Formula; Functional; γ_int [J/m2]
Au2Pb on CdTe(001); ML-DFT-r2SCAN; 0.31
interface between HfZn2 and gallium antimonide (001); ML-DFT-r2SCAN; 0.63